Estimates for ideal, clean interfaces

P6/mmm NbB2(0001) on Cmc21 Si2N2O(100)
functional: ML-predicted r2SCAN+rVV10
remark: this method failed a lab check: work of separation
work of separation: 3.5 J/m²

film of In₄Te₃ (010) on GaSb (110)
functional: ML-predicted r2SCAN+rVV10
work of separation: 0.5 J/m²

film of NbRu (110) on ZrSiS (001)
functional: ML-predicted r2SCAN+rVV10
work of separation: 2.4 J/m²

Cu₃Au (111)/Sr-terminated SrZrO₃ (010)
functional: ML-predicted r2SCAN+rVV10
remark: this method failed a lab check: a work of adhesion's change between two substrates
work of separation: 1 J/m²

film of Mo₂GaC (0001) on Mo₃B₂ (100)
functional: ML-predicted r2SCAN+rVV10
work of separation: 5.4 J/m²

film of TiAl (001) on YZn (110)
functional: ML-predicted r2SCAN+rVV10
work of separation: 3 J/m²

film of K (110) on CuAlS₂ (110)
functional: ML-predicted r2SCAN+rVV10
remark: this method failed a lab check: work of separation
work of separation: 0.9 J/m²

Fm-3m Co2MnAl(110) on P6/mmm YGa2(10-11)
functional: ML-predicted r2SCAN+rVV10
work of separation: 2.9 J/m²

film of Mn₂Au (001) on NbGa₃ (112)
functional: ML-predicted r2SCAN+rVV10
work of separation: 2.9 J/m²

Fe (110)/rock salt-structured TaN (110)
functional: ML-predicted r2SCAN+rVV10
remark: this method has passed no lab check, and failed one on pairs that react
work of separation: 4.2 J/m²

Sn(100) on B-ended NbB2(0001) (aluminium diboride structure)
functional: ML-predicted r2SCAN+rVV10
remark: this method has passed no lab check, and failed one on pairs that react
work of separation: 1.6 J/m²

film of Mo₃Ge (110) on ZnWO₄ (010)
functional: ML-predicted r2SCAN+rVV10
remark: this method failed a lab check: work of separation
work of separation: 1.7 J/m²